Properties predicted by machine learning for real and hypothetical materials (not first-principles results).

RuAl(110)/Y2MoO6(110) stack / ML-r²SCAN+rVV10 with HSE06 band edges (remark: this method failed a lab check) / n-type SBH 0.49 eV
Fm-3m TiN(100) on P-31m InSiTe3(0001) / ML-r²SCAN+rVV10 with HSE06 band edges (remark: this method failed a lab check) / n-type SBH 0.01 eV
Pd(111)/RuGe(100) stack / ML-r²SCAN+rVV10 with HSE06 band edges (remark: this method failed a lab check) / n-type SBH 0.32 eV
Fd-3m LiGa(111) on P-31m InSiTe3(0001) / ML-r²SCAN+rVV10 with HSE06 band edges (remark: this method failed a lab check) / n-type SBH 0.05 eV
ScAl3(111)/InSe(0001) (P63/mmc) stack / ML-r²SCAN+rVV10 with HSE06 band edges (remark: this method failed a lab check) / n-type SBH -0.13 eV
HoMg(110)/orthorhombic BaTiO3(100) stack / ML-r²SCAN+rVV10 with HSE06 band edges (remark: this method failed a lab check; 4f levels left out) / n-type SBH 0.16 eV
ZrC(100)/BaAgP(0001) stack / ML-r²SCAN+rVV10 with HSE06 band edges (remark: this method failed a lab check) / n-type SBH 1.06 eV
hexagonal NbN(10-10)/CdTe(110) stack / ML-r²SCAN+rVV10 with HSE06 band edges (remark: this method failed a lab check) / n-type SBH 0.81 eV
NbP(001)/BaAu2O4(112) stack / ML-r²SCAN+rVV10 with HSE06 band edges (remark: this method failed a lab check) / n-type SBH 1.19 eV
TiSe2(0001)/SrCaSn(001) stack / ML-r²SCAN+rVV10 with HSE06 band edges (remark: this method failed a lab check) / n-type SBH 0.60 eV
Pt2Si(100)/FeAs2(101) stack / ML-r²SCAN+rVV10 with HSE06 band edges (remark: this method failed a lab check) / n-type SBH 0.73 eV
P-6m2 NbN(10-10) on Cmcm BaZnOS(010) / ML-r²SCAN+rVV10 with HSE06 band edges (remark: this method failed a lab check) / n-type SBH 1.95 eV